Machine-learning estimates, not calculations

| Formula | System | Theory | Result |
|---|---|---|---|
| monoclinic HfO2 | 1NN complex of the Ni_i defect with one H atom in an interstitial position | ML-predicted HSE06 | binding energy (positive if they attract) (between neutral defects) 1.55 eV |
| wurtzite GaN | Nb_Ga-V_Ga complex | estimated HSE06 | fixed-charge binding energy for Nb_Ga(+1) + v_Ga(-2) → Nb_Ga–v_Ga(-1) 3.14 eV |
| 3C-SiC | Fe interstitial with substitutional Pt on the Si site as its nearest neighbour | ML-HSE06 | energy lowering upon pairing, Pt_Si(0) + Fe_i(+2) → Pt_Si–Fe_i(+2) 1.56 eV |
| α-Al2O3 | single Mg atom replacing Al as a nearest neighbour of a single Cu atom replacing Al | ML-predicted HSE06 | binding energy (positive if they attract) (Fermi level at the valence band's top) -0.03 eV |